Estimated by a model fitted to DFT

Crystal  Method  Remark  Ideal work of separation [J/m²]
P6/mmm ZrB2(11-20) on Fm-3m Al(111)  ML-r2SCAN+rVV10  -  3.24
rhombohedral praseodymium aluminate (01-12)/cubic silicon (110) interface  ML-r2SCAN+rVV10  -  1.68
I4/mmm WSi2(001) on Fm-3m TaC(100)  ML-r2SCAN+rVV10  -  3.75
cubic calcium (100)/orthorhombic YGe3 (021) interface  ML-r2SCAN+rVV10  -  2.05
cubic Pd13Te3 (111)/hexagonal barium aluminate (0001) interface  ML-r2SCAN+rVV10  this method failed a lab check: work of separation  1.5
hexagonal titanium (0001)/tetragonal zinc germanium phosphide (100) interface  ML-r2SCAN+rVV10  this method failed a lab check: work of separation  3.56
cubic lead fluoride (111)/trigonal SrZn2P2 (0001) interface  ML-r2SCAN+rVV10  -  0.93
cubic rhodium silicide (100)/cubic LuMg (100) interface  ML-r2SCAN+rVV10  -  3.22
cubic Co2MnGa (110)/hexagonal hafnium (0001) interface  ML-r2SCAN+rVV10  -  4.51
cubic lead (100)/hexagonal Hf5Si3 (10-10) interface  ML-r2SCAN+rVV10  -  2.23
cubic Mo3Ge (100)/cubic lead fluoride (111) interface  ML-r2SCAN+rVV10  this method failed a lab check: work of separation  1.31
hexagonal lithium phosphide (10-10)/cubic gallium antimonide (111)B interface  ML-r2SCAN+rVV10  -  0.98